# Machine-learning estimates for possibly hypothetical materials (not first-principles results)

ML-hybrid DFT (HSE06) run on Cl8Fe2FrRb (P-1) finished: estimated VBM–CBM gap = 3.70 eV
ML-hybrid DFT (HSE06) run on GeRhTb (P63mc) (remark: 4f levels left out) finished: estimated VBM–CBM gap = 0.00 eV
ML-hybrid DFT (HSE06) run on (C6H10O4N2)Br2 (I41/a) finished: estimated VBM–CBM gap = 4.79 eV
ML-hybrid DFT (HSE06) run on Ca2AlTaO6 (I4/m) finished: estimated VBM–CBM gap = 5.65 eV
ML-hybrid DFT (HSE06) run on Ac4In4O24SSe3 (C2/c) finished: estimated VBM–CBM gap = 4.34 eV
ML-hybrid DFT (HSE06) run on Na2Rb12Te7 (P-3) finished: estimated VBM–CBM gap = 2.45 eV
ML-hybrid DFT (HSE06) run on Bi6HfO18Sr7 (R-3) finished: estimated VBM–CBM gap = 3.73 eV
ML-hybrid DFT (HSE06) run on CaNa2O4Ti (Pmn21) finished: estimated VBM–CBM gap = 5.58 eV
ML-hybrid DFT (HSE06) run on InPS2Se2 (P-4) finished: estimated VBM–CBM gap = 2.84 eV
ML-hybrid DFT (HSE06) run on AsInPd5 (P4/mmm) finished: estimated VBM–CBM gap = 0.00 eV
ML-hybrid DFT (HSE06) run on Na2S6Sc2Zr (C2/m) finished: estimated VBM–CBM gap = 2.42 eV
ML-hybrid DFT (HSE06) run on AuClCs3 (P21/m) finished: estimated VBM–CBM gap = 0.00 eV
ML-hybrid DFT (HSE06) run on Sb5O7Cl (P-62c) finished: estimated VBM–CBM gap = 3.93 eV
ML-hybrid DFT (HSE06) run on C6H4AgBrO2 (Fdd2) finished: estimated VBM–CBM gap = 3.58 eV
ML-hybrid DFT (HSE06) run on Sm3InS6 (Pnnm) (remark: 4f levels left out) finished: estimated VBM–CBM gap = 1.66 eV
ML-hybrid DFT (HSE06) run on Ca10O26Si6 (P-3) finished: estimated VBM–CBM gap = 5.44 eV
ML-hybrid DFT (HSE06) run on Ag3Rb2Ta3Te12Tl4 (P1) finished: estimated VBM–CBM gap = 1.92 eV
ML-GW (G0W0 from r2SCAN) run on Zr6Ta2O17 (Ima2) finished: estimated VBM–CBM gap = 5.13 eV
ML-hybrid DFT (HSE06) run on CdAl4Sb4S (R3m) finished: estimated VBM–CBM gap = 1.34 eV
ML-hybrid DFT (HSE06) run on Na7SrIn8O15N (P1) finished: estimated VBM–CBM gap = 2.16 eV
ML-hybrid DFT (HSE06) run on CrRuCuIn (F-43m) finished: estimated VBM–CBM gap = 0.00 eV
ML-DD-r2SCANH with spin-orbit coupling run on CaIn3LaO7 (P21) finished: estimated VBM–CBM gap = 4.24 eV
ML-hybrid DFT (HSE06) run on K12La3LuP8 (Cmm2) finished: estimated VBM–CBM gap = 1.70 eV
ML-hybrid DFT (HSE06) run on B2CrF6 (P-1) finished: estimated VBM–CBM gap = 4.00 eV
ML-hybrid DFT (HSE06) run on Cu2MgSnTe4 (I-4) finished: estimated VBM–CBM gap = 0.81 eV
ML-hybrid DFT (HSE06) run on BrF6Na (C2/m) finished: estimated VBM–CBM gap = 5.07 eV
ML-HSEsol run on AlAs3SiZn (C2221) finished: estimated VBM–CBM gap = 1.83 eV
ML-hybrid DFT (HSE06) run on CoO3Yb (Cmcm) finished: estimated VBM–CBM gap = 3.45 eV
ML-evGW0 run on PbSnO3 (R-3) finished: estimated VBM–CBM gap = 4.43 eV
ML-GW (G0W0 from r2SCAN) run on CrRb2S3 (C2/m) finished: estimated VBM–CBM gap = 2.01 eV
ML-hybrid DFT (HSE06) run on CaF6Rb2Zn (Fm-3m) finished: estimated VBM–CBM gap = 7.96 eV
ML-hybrid DFT (HSE06) run on AlBa3GdO8Si (Pc) finished: estimated VBM–CBM gap = 5.77 eV